According to ML-r²SCAN, PdRhMnFe [P4mm] has a lowest plasmon of 11 eV.

At the ML-r²SCAN level, Mn$_5$Si$_3$ [Cmc2$_1$, #36] shows a magnetisation of 1.28 T.

According to ML-r²SCAN, AlGa$_4$In$_2$ [Cmmm, #65] has an elastic constant (C33) of 67 GPa.

At the ML-r²SCAN level, Os$_3$Pb$_4$Pt$_2$W [Imma, #74] shows an elastic constant (C44) of 24 GPa.

According to ML-r²SCAN, GaPd$_5$Te [P4/mmm, #123] has an absorption of a small sphere in water (700 to 1350 nm) of 3.4 μm²/μm³.

At the ML-r²SCAN level, Er$_4$FNa$_5$O$_{16}$Ti$_4$ [I$\bar{4}$, #82] (for T = 300 K) shows a median free path (heat carriers) of 16 nm.

At the ML-r²SCAN level, CaO$_6$Rh$_2$ [P$\bar{3}$1m, #162] shows a vibrational free energy (298 K) of 41 meV/atom.

According to ML-r²SCAN+rVV10 shifted to the HSE06 gap, MgRbSb [P4/nmm, #129] has a refractive index at 589 nm (across c) of 3.2.

According to ML-r²SCAN+U+rVV10 shifted to the HSE06 gap, Cl$_9$Cs$_3$Pu$_2$ [P6$_3$/m, #176] has a refractive index at 589 nm (across c) of 1.7.

According to ML-r²SCAN, Ca6NiRh [Amm2] has an elastic constant (C44) of 16 GPa.

At the ML-r²SCAN level, Ge$_6$Np$_3$O$_{24}$Rb$_8$Zn$_2$ [C2/m, #12] shows a Poisson ratio of 0.31.

According to ML-r²SCAN shifted to the HSE06 gap, K3Li5Lu2Se3F26 [P-1] has an onset of direct absorption at 10 per μm of 6.4 eV.

According to ML-r²SCAN, Ba$_8$Cu$_6$PdPt [P$\bar{4}$2m, #111] has a cohesive energy of 3.3 eV/atom.

At the ML-r²SCAN level, Al$_2$BRh$_6$ [Fm$\bar{3}$m, #225] shows a Debye temperature of 461 K.

According to ML-r²SCAN, GaInSrY [P3m1, #156] has an interband ε2 (0.5 eV) of 19.

At the ML-r²SCAN level, BaHfO$_8$P$_2$ [P$\bar{3}$m1, #164] shows a minimum lattice thermal conductivity of 1.1 W/(m K).

At the ML-r²SCAN level, Au$_2$Ca$_3$Ga$_4$HgPd$_9$ [Pca2$_1$, #29] shows a resistivity times mean free path along best axis of 13 ×10⁻¹⁶ Ω m².

At the ML-r²SCAN shifted to the HSE06 gap level, TlCa2NS [P4/mmm] shows a refractive index at 589 nm (across c) of 3.1.

According to ML-r²SCAN+rVV10, As$_3$Ga$_2$In [Cc, #9] has a vibrational free energy (1000 K) of -401 meV/atom.

At the ML-r²SCAN+rVV10 with HSE06 band edges level, the Ni (100)/BeTe (100) interface, lattice match 2 (remark: this method failed a lab check) shows a hole barrier of 0.4 eV.

According to ML-r²SCAN, Ge$_3$Ti$_4$W [I4/mcm, #140] has a permittivity at 633 nm (ε1) of 5.

At the ML-r²SCAN level, BaSi$_2$SrZn$_2$ [P6$_3$/mmc, #194] shows an interband ε2 (1.25 eV) of 16.

According to ML-r²SCAN, B$_3$Ti [C2/c, #15] has a reflectance (450 nm) of 45 %.

At the ML-r²SCAN+U level, CoGa4Bi2O10 [P21/c] shows a highest longitudinal phonon frequency at gamma of 741 cm-1.